Estimated by a model fitted to DFT

At the ML-predicted HSE06 level, substitutional Zr on the Al sublattice beside Sn in place of one Al atom in α-Al2O3 shows an association energy for Sn_Al(-1) + Zr_Al(0) → Sn_Al–Zr_Al(-1) of 1.14 eV. At the ML-predicted HSE06 level, As on Si's site next to O on N's site in β-Si3N4 shows a binding energy (positive if they attract) (Fermi level at mid-gap) of 1.41 eV.